Estimated by a model fitted to DFT

Pm-3n W(110) on P4/nmm PbBrF(001)
functional: surrogate r2SCAN+rVV10
remark: this method failed a lab check: work of separation
work of separation: 0.9 J/m^2

CoSn2(101) [I4/mcm] grown on SrHBr(001) [P4/nmm]
functional: surrogate r2SCAN+rVV10
remark: this method failed a lab check: work of separation
work of separation: 0.2 J/m^2

AgCoO2(0001) [P63/mmc] grown on SnO2(101) [P42/mnm]
functional: surrogate r2SCAN+rVV10
work of separation: 1.9 J/m^2

P-3m1 Ge2As2Te5(0001) on I4/m Ga2Te5(100)
functional: surrogate r2SCAN+rVV10
work of separation: 0.2 J/m^2

Ti4O5(101) [I4/m] grown on SrBi2O4(100) [C2/m]
functional: surrogate r2SCAN+rVV10
remark: this method failed a lab check: work of separation
work of separation: 1.8 J/m^2

Pd2Ge(10-10) [P-62m] grown on Ta(110) [Im-3m]
functional: surrogate r2SCAN+rVV10
work of separation: 4.3 J/m^2

LaSn3(100) [Pm-3m] grown on Ti3Al(10-10) [P63/mmc]
functional: surrogate r2SCAN+rVV10
work of separation: 2.7 J/m^2

Ir(111)/WO3(001) interface
functional: surrogate r2SCAN+rVV10
remark: this method failed a lab check: a work of adhesion's change between two substrates
work of separation: 0.7 J/m^2

Cu3TaSe4(110) [P-43m] grown on CaZrO3(100) [Pnma]
functional: surrogate r2SCAN+rVV10
work of separation: 0.9 J/m^2

ZrTe5(010) [Cmcm] grown on TiSi2(021) [Cmcm]
functional: surrogate r2SCAN+rVV10
work of separation: 0.6 J/m^2

Fe2B(001) [I4/mcm] grown on Mo3Ge(100) [Pm-3n]
functional: surrogate r2SCAN+rVV10
work of separation: 4.7 J/m^2

V5Si3(100) [I4/mcm] grown on Ba2ZrO4(001) [I4/mmm]
functional: surrogate r2SCAN+rVV10
remark: this method failed a lab check: work of separation
work of separation: 1.5 J/m^2

ZrO2(100) [Pca21] grown on Sr3BiN(110) [Pm-3m]
functional: surrogate r2SCAN+rVV10
work of separation: 0.9 J/m^2

Nb3B2(111) [P4/mbm] grown on HgCdO2(11-1) [C2/m]
functional: surrogate r2SCAN+rVV10
remark: this method failed a lab check: work of separation
work of separation: 3.9 J/m^2

I4/mmm TiH2(101) on C2/m NbAs2(20-1)
functional: surrogate r2SCAN+rVV10
work of separation: 2 J/m^2

Hf3Ge2(110) [P4/mbm] grown on C(100) [Fd-3m]
functional: surrogate r2SCAN+rVV10
remark: this method failed a lab check: work of separation
work of separation: 5.9 J/m^2